Values estimated by a neural network for materials that may not exist (not calculations):

When the (100) surface of ThSiO4 in I41/amd is calculated with ML-r²SCAN, the E − E$_{VBM}$ of occupied surface states is 0.400 eV.